ordered GaSb0.75P0.25 (space group I-42m, #121) / ML-r2SCAN+rVV10 and r2SCAN / maximum e31,f of a clamped film 0.26 C m⁻²
MgCd4S5 (space group Pmc21) / ML-r2SCAN+rVV10 and r2SCAN / maximum e31,f of a clamped film 0.5 C m⁻²
Al4Sb3As (space group I-42m) / ML-r2SCAN+rVV10 and r2SCAN / maximum e31,f of a clamped film 0.08 C m⁻²
ordered Mg0.75Zn0.25Te (space group P-4m2, #115) / ML-r2SCAN+rVV10 and r2SCAN / maximum e31,f of a clamped film 0.10 C m⁻²